crystal & symmetry & functional & reflectivity (550 nm) [%] \\
\hline
SrIrSiN & P4/nmm & ML-r2SCAN & 35 \\
Ag2NiAu6 & C2/m & ML-r2SCAN & 65 \\
tetragonal Ca$_{2}$ScPd$_{4}$Al$_{3}$ & #115 & ML-r2SCAN & 61 \\
tetragonal LaAu$_{5}$ & #129 & ML-r2SCAN & 53 \\
orthorhombic Ag$_{2}$Ru$_{3}$Rh$_{3}$ & #47 & ML-r2SCAN & 76 \\
WRh9Zn2 & Cmmm & ML-r2SCAN & 70 \\
trigonal BaSrCuTe$_{3}$ & #156 & ML-r2SCAN+rVV10 & 16 \\
Y6Sc8Zn6In3Sn6 & C2/m & ML-r2SCAN & 49 \\